According to ML-r²SCAN+rVV10, YBeVO4 (P21/m) has a theoretical density of 4.80 g/cm^3.
At the ML-r2SCAN level, Ta<sub>2</sub>TiC<sub>6</sub> (R-3m) shows a theoretical density of 9.08 g/cm^3.
According to ML-r²SCAN+rVV10, Ni<sub>3</sub>CaAs (Pm-3m) has a theoretical density of 6.55 g/cm^3.
According to ML-r2SCAN, Au<sub>2</sub>Ru<sub>2</sub>Ho<sub>5</sub> (P2/m) has a theoretical density of 11.3 g/cm^3.
According to ML-r²SCAN+rVV10, ErGdBr<sub>6</sub> (C2) has a theoretical density of 4.84 g/cm^3.
At the ML-r2SCAN level, SrBe2SnS4 (Cm) shows a theoretical density of 3.49 g/cm^3.
According to ML-r2SCAN, Nb<sub>2</sub>BaCN<sub>2</sub> (R-3m) has a theoretical density of 7.33 g/cm^3.
According to ML-r2SCAN, Rh<sub>4</sub>SnSc<sub>2</sub>Ge<sub>3</sub> (P-4m2) has a theoretical density of 8.13 g/cm^3.
According to ML-r2SCAN, Pt<sub>12</sub>Y (I4/mmm) has a theoretical density of 18.9 g/cm^3.
According to ML-r2SCAN, CaMg7Ga8Al8O32 (C2) has a theoretical density of 4.39 g/cm^3.
At the ML-PBEsol level, SnLuSbO<sub>6</sub> (P312) shows a theoretical density of 7.49 g/cm^3.
At the ML-r2SCAN level, LaAc2TmO8 (P2/m) shows a theoretical density of 8.28 g/cm^3.